Properties predicted by machine learning for real and hypothetical materials (not simulated directly)

Within ML-r2SCAN+rVV10, In2Ge3As2S8 (I-4m2, No. 119) (remark: without LO-TO splitting) is found to have a highest-frequency Γ mode without LO–TO splitting of 388 cm^-1.
Within ML-r2SCAN+rVV10, FePuOS2 (P4/nmm, No. 129) is found to have an estimated VBM–CBM gap of 0.00 eV.
Within ML-r2SCAN, amorphous Si49W46Mg5 oxide (remark: a learned potential made the glass) is found to have a formation energy of -2.57 eV/atom.
Within ML-HSE06, on the structure from r2SCAN+U, Hf3Nb4In4SnO24 (R3) is found to have an ε∞ of 4.58.
Au2Ir3CuHf6 (R3m, No. 160) was studied in ML-r2SCAN, where its estimated VBM–CBM gap equals 0.00 eV.
O vacancy in BaSi2O2As2 (Pbcn) was studied in ML-DD-RSH-CAM (remark: further charges may be stable), where its (+1/0) CTL above the VBM equals 0.96 eV.
Within ML-HSE06, IrCaBa3O6 (R-3c, No. 167) is found to have an estimated VBM–CBM gap of 1.42 eV.
The (20-21) surface plane of Zr2ScN3 (P63/mmc, No. 194) was studied in ML-r2SCAN, where its surface energy γ equals 2.06 J m-2.
The (120) surface plane of ZrBe5O5 (Pmn21, No. 31) was studied in ML-r2SCAN, where its surface energy γ equals 1.44 J m-2.
Ti and V on each other's sites in V2TiSe4 (Fd-3m, No. 227) (charge: 0) was studied in ML-r2SCAN+U, where its energy required to interchange two atoms on nearby lattice sites equals 0.76 eV.
Within ML-HSEsol, CoCd2Mn2MgSe6 (P21/c, No. 14) is found to have a static relative permittivity of 10.0.
O vacancy in CaMg(CO3)2 (R-3) (in the growth that favours it most) was studied in ML-r2SCAN with HSE06 band edges (remark: further charges may be stable), where its E_form (EF at midgap) equals 2.53 eV.
Within ML-r2SCAN, a Sr3Au/amorphous SiO2 stack (remark: a learned potential made the glass; this method failed a lab check) is found to have an effective work function of 2.89 eV.
Within ML-r2SCAN, the (211) surface plane of Al2GaNb5 (I4/mcm, No. 140) is found to have a surface energy γ of 2.36 J m-2.
Within ML-HSE06, gallium incorporated on the bismuth sublattice in BiSrBa3O6 (R-3, No. 148) (remark: further charges may be stable) is found to have a (0/-1) CTL above the VBM of 0.67 eV.
The (110) surface plane of Cu3Ca2 (Cmcm, No. 63) was studied in an ML model of the study of adsorption in HSE06+D4 (starting from r2SCAN's structures), where its CO adsorption energy (HSE06+D4) equals -1.17 eV.